Estimated by a model fitted to DFT

TaNi2(110) (I4/mmm)/Ni3Sn4(20-1) (C2/m) | ML-estimated r²SCAN+rVV10 | work of separation: 3.2 J/m²
NiAl(110)/rutile-structured GeO2(110) | ML-estimated r²SCAN+rVV10 (remark: this method failed a lab check: a work of adhesion's change between two substrates) | work of separation: 1.4 J/m²
LuMg(111) (Pm-3m)/Mg(0001) (P63/mmc) | ML-estimated r²SCAN+rVV10 | work of separation: 1.7 J/m²
Mg(0001)/C49-structured TiSi2(111) | ML-estimated r²SCAN+rVV10 (remark: this method has passed no lab check, and failed one on pairs that react) | work of separation: 1.6 J/m²
C2/m CuAl(10-1) on P-3m1 TiSe2(0001) | ML-estimated r²SCAN+rVV10 | work of separation: 0.9 J/m²
Ir(100) (Fm-3m)/Cu2CdSnS4(001) (I-42m) | ML-estimated r²SCAN+rVV10 (remark: this method failed a lab check: work of separation) | work of separation: 2.5 J/m²
Ti8C5(0001) (R-3m)/NdHg(110) (Pm-3m) | ML-estimated r²SCAN+rVV10 | work of separation: 2.9 J/m²
Cmmm Nb5B6(010) on Pnma Ni2Si(100) | ML-estimated r²SCAN+rVV10 | work of separation: 5.1 J/m²
PtCoO2(0001) (R-3m)/PdCoO2(0001) (R-3m) | ML-estimated r²SCAN+rVV10 | work of separation: 5.7 J/m²
MoO2(001) (P42/mnm)/W2B(001) (I4/mcm) | ML-estimated r²SCAN+rVV10 | work of separation: 3.7 J/m²
CoSn(10-10) (P6/mmm)/SrSn(111) (Cmcm) | ML-estimated r²SCAN+rVV10 | work of separation: 1.6 J/m²
Ta2C(01-11) (P-3m1)/TcP3(100) (Pnma) | ML-estimated r²SCAN+rVV10 (remark: this method failed a lab check: work of separation) | work of separation: 2.8 J/m²
TiB2(0001) (P6/mmm)/YPt2(110) (Fd-3m) | ML-estimated r²SCAN+rVV10 | work of separation: 4.7 J/m²
TiB(101) (Pnma)/AlN(10-10) (P63mc) | ML-estimated r²SCAN+rVV10 (remark: this method failed a lab check: work of separation) | work of separation: 3.2 J/m²
La(0001) (P63/mmc)/Cr2O3(0001) (R-3c) | ML-estimated r²SCAN+rVV10 (remark: this method failed a lab check: work of separation) | work of separation: 3.1 J/m²
LaS(100) (Fm-3m)/YNi2(100) (Fd-3m) | ML-estimated r²SCAN+rVV10 | work of separation: 1.7 J/m²